# Surrogate-model predictions for known or invented materials (not first-principles results)

Task: estimate the ML-r²SCAN+rVV10 with HSE06 band edges result for the ZnIn2Se4(100)/Ba2BiSbO6(11-20) heterointerface.
Answer: VBO (ZnIn2Se4 − Ba2BiSbO6) 0.2 eV

Q: What does ML-r²SCAN give for a (0 0 1) slab of Ba2BAu3Se8 [Ibam, no. 72] (from the bulk band edges)?
A: The VBM depth below vacuum is 5.3 eV.

Task: estimate the ML-r²SCAN result for crystalline CuRh deposited on amorphous Al2O3, with 7 O/nm² at the interface (remark: a learned potential made the glass; this method failed a lab check).
Answer: metal gate effective work function 6.4 eV

Task: estimate the ML-r²SCAN+rVV10 with HSE06 band edges result for the K2O(110)/CaCrO4(101) heterointerface.
Answer: VBO (K2O − CaCrO4) 2.6 eV

Q: What does ML-r²SCAN+rVV10 give for a (1 1 0) slab of Ru2ZnSn [P4/mmm, no. 123]?
A: The electron work function is 4.7 eV.

Q: What does ML-r²SCAN give for a (0 1 1) slab of C11H13NO [P2_1, no. 4]?
A: The VBM depth below vacuum is 5.3 eV.

Task: estimate the ML-r²SCAN result for crystalline TaZr deposited on amorphous HfSiO4 (remark: a learned potential made the glass; this method failed a lab check).
Answer: metal gate effective work function 4.0 eV

Task: estimate the ML-r²SCAN result for SrMnNi2 [P4/mbm, no. 127].
Answer: Drude plasma energy ħΩ_p 3.2 eV

Task: estimate the ML-r²SCAN+rVV10 result for the RuSb2(110)/BP(110) interface (remark: this method failed a lab check).
Answer: work of interfacial separation 1.4 J m-2

Task: estimate the ML-r²SCAN result for the In_Pt–Pt_In double antisite in LaPtIn [P-62m, no. 189] (charge: 0).
Answer: formation energy of a pair of neighbouring anti-site defects 1.4 eV

Task: estimate the ML-r²SCAN+D3 result for glassy As12Ga28S31Se29 (remark: a learned potential made the glass).
Answer: ΔE_f -0.4 eV/atom

Q: What does ML-r²SCAN give for the neutral As vacancy (V_As) in Ca3Al2GeAs [Imm2, no. 44] (As-rich)?
A: The defect formation energy is 3.6 eV.

Q: What does ML-HSE give for Mo on As's site in NbO(AsO4) [P4/n] (remark: further charges may be stable)?
A: The E(1+/0) - E_VBM is 3.9 eV.

Q: What does ML-r²SCAN give for U2PdC2 [I4/mmm, no. 139] (remark: without LO-TO splitting)?
A: The highest optical phonon frequency at Γ is 618 1/cm.

Task: estimate the ML-r²SCAN+rVV10 result for glassy Zr0.34Mg0.23La0.23Ti0.2O1.655 (remark: a learned potential made the glass).
Answer: energy of formation -3.5 eV/atom

Q: What does ML-r²SCAN give for MgNb2Pt3Sb3 [Cc]?
A: The conduction-band effective mass is 0.9 m_0.

Q: What does ML-r²SCAN+rVV10 give for double-layer MnSb2Te4 (remark: this method failed a lab check)?
A: The interlayer separation energy is 0.31 J m-2.

Task: estimate the ML-r²SCAN+U and HSE06 result for BaPaFe6O8F8 [P-1, no. 2].
Answer: high-frequency dielectric constant ε_∞ 3.9

Q: What does ML-r²SCAN give for crystalline Au3Mo on amorphous Al2O3 (remark: a learned potential made the glass)?
A: The work of adhesion W_ad for rigid separation is 1.1 J m-2.

Task: estimate the ML-HSE result for amorphous Si65Sr22Al9Ti4 oxide (remark: a learned potential made the glass).
Answer: predicted gap with tail states 4.9 eV

Q: What does ML-r²SCAN+D4 give for CuAgAlO3(OH) [Pmn21]?
A: The predicted energy gap is 0.6 eV.

Task: estimate the ML-r²SCAN result for KPt2S3 [P-3m1] (remark: without LO-TO splitting).
Answer: highest optical phonon frequency at Γ 357 1/cm

Task: estimate the ML-r²SCAN+rVV10 with HSE06 band edges result for the La2SiO5(010)/Cu2ZnSnS4(100) heterointerface.
Answer: VBO (La2SiO5 − Cu2ZnSnS4) -1.8 eV

Task: estimate the ML-r²SCAN result for Sr2NiIrIn4 [Amm2, no. 38].
Answer: Drude plasma energy ħΩ_p 3.9 eV